ML estimates for materials that may not exist (not calculations)

ML-DFT (r2SCAN) gives the (213) surface of Mg9Fe3Ni3Ag7 (space group I4122) an E_surf of 1.15 J m-2.
ML-DFT (r2SCAN) predicts that the (11-22) surface of TcC (space group P-6m2) has an E_surf of 3.34 J m-2.
ML-hybrid DFT (HSE06) gives MnTe2 (space group P-6m2) a predicted band-gap energy of 0.00 eV.
ML-DFT (r2SCAN) predicts that the (100) surface of LiCaBO3 (space group Pbca) (from the bulk band edges) has an ionisation energy of 6.21 eV.